# Values estimated by a neural network for possibly hypothetical materials (not first-principles results)

ML-r2SCAN+rVV10 predicts that the RhTe2/WSi2N4 monolayer junction has a Wad (unrelaxed) of 0.29 J m⁻². ML-r2SCAN+rVV10 gives the Au(100)/WSSe monolayer (Se side down) junction a Wad (unrelaxed) of 0.67 J m⁻². ML-r2SCAN+rVV10 gives the Rh(111)/Sb2Te3 monolayer junction a Wad (unrelaxed) of 2.00 J m⁻². ML-r2SCAN+rVV10 gives monolayer SnSe on ZrN(100) a Wad (unrelaxed) of 1.34 J m⁻². ML-r2SCAN+rVV10 predicts that the HfTe2/WSSe monolayer (Se side down) junction has a Wad (unrelaxed) of 0.27 J m⁻². ML-r2SCAN+rVV10 predicts that the HfN(100)/HfSe2 monolayer junction has a Wad (unrelaxed) of 1.63 J m⁻². ML-r2SCAN+rVV10 predicts that the Td-MoTe2/SnO monolayer junction has a Wad (unrelaxed) of 0.20 J m⁻². ML-r2SCAN+rVV10 predicts that the VN(100)/HfS2 monolayer junction has a Wad (unrelaxed) of 0.75 J m⁻². ML-r2SCAN+rVV10 predicts that the Ir(100)/MoSe2 monolayer junction has a Wad (unrelaxed) of 1.51 J m⁻². ML-r2SCAN+rVV10 gives the ZrSiSe/TiS3 monolayer junction a Wad (unrelaxed) of 0.31 J m⁻². ML-r2SCAN+rVV10 predicts that the Pb(111)/BiOBr monolayer junction has a Wad (unrelaxed) of 0.31 J m⁻². ML-r2SCAN+rVV10 predicts that monolayer MoSSe (S side down) on In(101) has a Wad (unrelaxed) of 0.49 J m⁻².